# A fitted model's guesses

- Rb$_{2}$S (rubidium sulfide) (Fm$\bar{3}$m, #225): ML-r2SCAN and r2SCAN+rVV10 high-frequency dielectric constant 3.02
- NiZnOSe (Pbcn): ML-HSE high-frequency dielectric constant 6.59
- Ba$_{2}$HgWO$_{6}$ (barium mercury tungsten oxide) (C2/m, #12): ML-r2SCAN and HSE06 high-frequency dielectric constant 4.55
- Fr$_2$ICl (R3m): ML-HSE06, on the structure from r2SCAN+rVV10 optical dielectric constant ε$_{∞}$ calculated with HSE06 2.63